Machine-learning estimates, not calculations

1. Sc2O3, interstitial S, q = -2, bixbyite: ML-estimated r2SCAN hopping barrier for long-range diffusion 1.79 eV
2. zinc-blende InP, nearest-neighbor pair of a Cr interstitial and Mn at an In site: ML-predicted HSE06 binding energy with pair and constituents neutral 1.58 eV